Learned estimates of DFT results for known or invented materials:

ML-r2SCAN+rVV10 run on amorphous Zr39Y30Hf21Si10 oxynitride with 43% N (remark: a learned potential made the glass) finished: ⟨CN_cation⟩ = 5.77
ML-r2SCAN+rVV10 run on amorphous B75Ti16P9 oxide (remark: a learned potential made the glass) finished: ⟨CN_cation⟩ = 3.53